# Machine-learning estimates for known or invented materials

Formula, Symmetry, System, Method, Remark, Result
MoB2, P6_3/mmc, (10-10) slab, ML-RPBE, -, adsorption energy of S by RPBE -1.94 eV
amorphous 24.2Al2O3-48.4SiO2-27.3HfO2 (mol%), -, -, ML-r2SCAN+rVV10, a learned potential made the glass, formation energy -3.20 eV/atom
Cu4Ni3IrPt12, P222_1, -, ML-r²SCAN, -, plasma frequency 3.76 eV
ordered Mg0.8Zn0.2S, I-4m2, absolute temperature 300 K, ML-r²SCAN, -, isotopically pure lattice thermal conductivity 17.8 W/(m K)
TiTa2C3, Pmm2, -, ML-r²SCAN, -, plasma frequency 6.03 eV
K2SrSi3H6Pt3, P-1, -, ML-r²SCAN, without LO-TO splitting, highest zone-center phonon frequency 2237 cm⁻¹
PdH/AlGaSb2(110), -, -, ML-r²SCAN, -, interface energy -0.74 J/m²
NiRhMg2ZnGe3, R3m, -, ML-HSEsol, -, estimated band gap 0.00 eV
OsRu/a-HfSiO4, -, -, ML-r²SCAN, a learned potential made the glass, unrelaxed work of separation 1.12 J/m²
Zn3BeSe4, I-42m, "antisite beryllium on the zinc sublattice, at the defect's most favorable μ limit", ML-r2SCAN+rVV10 with HSE06 band edges, further charges may be stable, formation energy with Fermi level in mid gap 0.05 eV
CaAlSbS, R3m, -, "ML-HSE06, on the structure from r2SCAN+rVV10", -, electronic permittivity in HSE06 7.05
GdSi2 on AlGaN2(10-10), -, -, ML-r²SCAN, -, interface energy 0.48 J/m²
CrAsSe3, R-3, -, ML-r2SCAN+rVV10 and HSE06, -, static dielectric constant 13.7
YTa3N6, Ia-3, (111) slab, ML-r2SCAN+rVV10, -, ionization potential 5.20 eV
ordered CdSe0.2S0.8, I-4, -, ML-DD-r2SCANH with spin-orbit coupling, -, estimated band gap 2.35 eV
BeZnSi6Sn2Sb4P8, I-4, -, ML-r2SCAN+rVV10, -, bulk modulus 71 GPa
LiGeGaTe3, C222_1, (011) slab, ML-r2SCAN+rVV10, -, ionization potential 5.25 eV
AcV8In7O16, C2/m, (001) slab, ML-r²SCAN, -, surface energy 0.36 J/m²
amorphous Si61Al28Y11 oxide, -, -, an ML model of a learned potential, -, density 2.65 g/cm³
CuHg2GaTe4, Pmn2_1, -, ML-HSE06, -, estimated band gap 0.69 eV
Ca-terminated CaSnO3(010) covered by Mo(110), -, -, ML-r2SCAN+rVV10 with HSE06 band edges, -, electron barrier 0.07 eV
Zn3La4O9, Cc, (10-1) slab, ML-r²SCAN, -, surface energy 1.01 J/m²
P4/nmm LaOF(100) on F-43m BN(110), -, -, ML-r2SCAN+rVV10, this method failed a lab check, work of separation 1.10 J/m²
Sb2S3, C2/m, "tin substituting for antimony, at the defect's most favorable μ limit", ML-r2SCAN+rVV10 with HSE06 band edges, further charges may be stable, formation energy with Fermi level in mid gap 0.48 eV